Predictions of a model fitted to DFT

Hf-terminated strontium hafnate (101) with a lead(111) overlayer / ML-r2SCAN+rVV10 with HSE06 band edges / electron barrier height: 2.59 eV
Y5ZrAu6 [Immm] / ML-r²SCAN / ħω_p: 4.02 eV
FI$_{13}$Nb$_6$(010) surface [Cmc2$_1$, No. 36] / ML-r2SCAN+rVV10 / ionization energy: 5.22 eV
Y3GaGeSe6S [P2/c] / ML-r2SCAN and r2SCAN+rVV10 / total (electronic + ionic) dielectric constant: 29.7
Al$_2$As$_4$CdTe [I$\bar{4}$2m, No. 121], interstitial As diffusion, path: the easiest / ML-r2SCAN+rVV10 on a learned potential's paths / barrier height for migration: 0.50 eV
CdCO3 [R-3c], (0001) surface / ML-r2SCAN+U+rVV10 / ionization energy: 6.30 eV
Ga$_3$Pb$_2$S$_7$ [P$\bar{6}$, No. 174], temperature: 300 / ML-r2SCAN+rVV10 / mean κ$_{lat}$ at 300 K with no phonon–isotope scattering (r2SCAN phonon BTE): 0.75 W/mK
HLaO(021) surface [Pnma, No. 62] / ML-r²SCAN / specific surface energy: 0.76 J/m^2